* WSSe monolayer (S side down) on an AuAl2(111) electrode: ML-r²SCAN+rVV10 work of adhesion W_adh for rigid separation 0.6 J m⁻²
* Ge2O7W (Pmn21, #31): ML-r²SCAN and r²SCAN+rVV10 optical dielectric constant 3.5
* InAl3P4 (Pmn21), (010) surface: ML-r2SCAN specific surface energy 0.8 J m⁻²
* Mo2CoBeCa4O12 (P21/c, #14): ML-r²SCAN+U hole effective mass mh* 8 m0
* film of Mo3La on a-HfO2, with 7 O/nm² at the interface: ML-r2SCAN (remark: a learned potential made the glass; this method failed a lab check) EWF 3.5 eV
* Pt6Pd5Bi2Cu2Zr (Amm2, #38): ML-r2SCAN intraband plasma frequency 3.2 eV
* Cu4SrP3 (P4/mmm, #123), P vacancy (V_{P}) diffusion, path: the easiest: ML-r²SCAN on a learned potential's paths migration barrier Em 0.9 eV
* melt-quenched amorphous Ti14.3Al12.6Y10.9Si4.2O29N29: ML-r²SCAN+rVV10 (remark: a learned potential made the glass) elastic modulus (E) 145 GPa
* a-Sn-Si (34 at.% Si, balance Sn): ML-r2SCAN (remark: a learned potential made the glass) low-frequency dielectric constant 23
* Yb on diamond(110): ML-r²SCAN with HSE06 band edges (remark: this method failed a lab check) n-type Schottky barrier 4.1 eV
* CoAl3 (P4/mmm, #123), (001) surface plane: ML-r2SCAN WF 3.8 eV
* Ga6LiSi (Cmc21, #36): ML-r2SCAN compression modulus 61 GPa
* hafnium (Hf) (P63/mmc, #194), V at infinite dilution: ML-r2SCAN heat of solution ΔH_sol from the pure element 0.6 eV
* Ti5SiSb2 (Pnma, #62): ML-HSE06 predicted band gap Eg 0.0 eV
* melt-quenched amorphous tin tellurium zinc oxide (Sn0.41Te0.38Zn0.21O1.79): ML-r²SCAN+rVV10 (remark: a learned potential made the glass) density ρ 5.9 g/cm^3
* TiCu on Si(001): ML-r2SCAN interface energy -0.4 J m⁻²